Machine-learning estimates, not calculations

crystal	method	remark	work of separation [J/m²]
Ag3AsS4(010) with a MgBr2(0001) overlayer	estimated r2SCAN+rVV10	-	0.22
Cmcm YGe(010) on P63/mmc Be(10-11)	estimated r2SCAN+rVV10	-	2.31
Ti2O(10-10) with a MoN(11-20) overlayer	estimated r2SCAN+rVV10	-	5.34
CsS(011) with a Sn(100) overlayer	estimated r2SCAN+rVV10	this method failed a lab check: work of separation	0.28
CrB(010) with a TiRe(111) overlayer	estimated r2SCAN+rVV10	-	5.21
P4/mbm Ta3B2(111) on I-42d MgGeAs2(110)	estimated r2SCAN+rVV10	this method failed a lab check: work of separation	2.74
P-6m2 WC(10-10) on P42/nmc HfO2(001)	estimated r2SCAN+rVV10	this method failed a lab check: work of separation	1.11
CdZnTe2(112) [zincblende (110)] with a Na(110) overlayer	estimated r2SCAN+rVV10	this method failed a lab check: work of separation	0.74
NbC(100) with a CoSi2(111) overlayer	estimated r2SCAN+rVV10	-	2.28
Ni(001) on W-terminated WC(0001)	estimated r2SCAN+rVV10	this method has passed no lab check, and failed one on pairs that react	5.71
TlBiS2(0001) with a Bi2Ru2O7(111) overlayer	estimated r2SCAN+rVV10	this method failed a lab check: work of separation	0.4
RbI(100) with a BaSb2O6(10-12) overlayer	estimated r2SCAN+rVV10	-	0.54
P21212 Pd7Se4(100) on Cmcm ScGe(111)	estimated r2SCAN+rVV10	-	2.36
Pm-3m CoGa(110) on P21/c LaVO4(010)	estimated r2SCAN+rVV10	this method failed a lab check: work of separation	0.66
Li2PdO2(001) with a PrOCl(001) overlayer	estimated r2SCAN+rVV10	-	0.28
ScSi(010) with a CuAu(101) overlayer	estimated r2SCAN+rVV10	-	2.41
Mo2N(101) with a NbAs(001) overlayer	estimated r2SCAN+rVV10	-	4.73
Ta(110) with a ZrW2(110) overlayer	estimated r2SCAN+rVV10	-	4.93
ZnAl2O4(111) with a WN(0001) overlayer	estimated r2SCAN+rVV10	this method failed a lab check: work of separation	3.5
Sr(111) on YTaO4(010)	estimated r2SCAN+rVV10	this method failed a lab check: a work of adhesion's change between two substrates	0.87
tetragonal MoO2(101) with a HoRh(110) overlayer	estimated r2SCAN+rVV10	-	3
Pa-3 RuSe2(100) on Fd-3m ZnGa2O4(100)	estimated r2SCAN+rVV10	-	1.66
Sc(0001) on TaN-ended Ta2N(10−11) (ε-Fe2N structure)	estimated r2SCAN+rVV10	this method has passed no lab check, and failed one on pairs that react	3.48
hexagonal BN(0001) with an Ag5SbS4(110) overlayer	estimated r2SCAN+rVV10	-	0.26